Estimates for ideal, clean interfaces

ML-r2SCAN+rVV10 run on tetragonal VNi3(101) on hexagonal ZnO(0001)A (remark: this method failed a lab check: work of separation) finished: ideal work of separation = 3.8 J m-2
ML-r2SCAN+rVV10 run on C2/m Nb2Se(100) on I4/mmm TiGa3(001) finished: ideal work of separation = 2.26 J m-2
ML-r2SCAN+rVV10 run on tetragonal ZnGa2S4(100) on scheelite CaWO4(001) finished: ideal work of separation = 0.61 J m-2
ML-r2SCAN+rVV10 run on hexagonal Zn(0001) on orthorhombic W2C(111) finished: ideal work of separation = 3.06 J m-2